Surrogate-model predictions

ML-predicted HSE06 gives Y substituting for Hf next to a V_Hf vacancy in baddeleyite-type HfO2 a reaction energy gain for Y_Hf(-1) + v_Hf(0) → Y_Hf–v_Hf(-1) of 0.32 eV.
ML-HSE06 predicts that the nearest-neighbour configuration of one Ge atom in place of a host Si atom and one Ga atom in place of a host C atom in 3C-SiC (remark: shallow levels aren't counted) has a ε(+1/0) above the valence band maximum of 0.64 eV.